Calculated results with some random noise added

- alpha-quartz silica (P3221), N_O–N_O complex: approximate HSE06 hybrid DFT (remark: the host may rearrange around N_O–N_O(+3); N_O–N_O(+3) may not be converged) E_b (Fermi energy at the valence band edge, positive means attraction) 2.56 eV
- ZB gallium arsenide, C_As–N_As complex: approximate HSE06 hybrid DFT E_b (Fermi energy at mid-gap, positive means attraction) -0.04 eV
- 2H-aluminum nitride, Be_Al–Be_Al complex: approximate HSE06 hybrid DFT E_b (neutral pair from neutral constituents, positive means attraction) 0.14 eV
- HZO (Pc), Y_Hf–H_i complex, ordered alloy structure: approximate HSE06 hybrid DFT E_b (neutral pair from neutral constituents, positive means attraction) 4.32 eV
- corundum (alumina), Ge_Al–Mg_Al complex: approximate HSE06 hybrid DFT (remark: some electrons of Ge_Al–Mg_Al(-4) may be the host's own; some electrons of Ge_Al(-3) may be the host's own) E_b (Fermi energy at the conduction band edge, positive means attraction) -0.9 eV
- diamond cubic silicon, V_Si–V_Si complex: approximate HSE06 hybrid DFT E_b (Fermi energy at the valence band edge, positive means attraction) 2.13 eV
- IGZO (P2/m), N_O–N_O complex, ordered alloy structure: approximate HSE06 hybrid DFT E_b ((N_O–N_O)^{+1} from N_O^{0} + N_O^{+1}, positive means attraction) 1.67 eV
- ferroelectric orthorhombic hafnium oxide, F_O–H_i complex: approximate HSE06 hybrid DFT E_b ((F_O–H_i)^{+2} from F_O^{+1} + H_i^{+1}, positive means attraction) -0.23 eV
- beta-gallium oxide (C2/m), V_Ga–V_O complex: approximate HSE06 hybrid DFT (remark: v_Ga–v_O can rearrange into a lower defect; v_Ga can rearrange into a lower defect) E_b (neutral pair from neutral constituents, positive means attraction) 5.08 eV
- CuAu-I ordered InGaAs2, Zn_Ga–H_i complex, ordered alloy structure: approximate HSE06 hybrid DFT E_b (neutral pair from neutral constituents, positive means attraction) 1.45 eV
- cuprous oxide (Pn-3m), N_O–N_O complex: approximate HSE06 hybrid DFT E_b ((N_O–N_O)^{-2} from N_O^{-1} + N_O^{-1}, positive means attraction) -0.07 eV
- m-zirconia, La_Zr–Ta_Zr complex: approximate HSE06 hybrid DFT (remark: the host may rearrange around La_Zr–Ta_Zr(+2); the host may rearrange around La_Zr(+2)) E_b (Fermi level at the host's own trapped hole's level, positive means attraction) 0.03 eV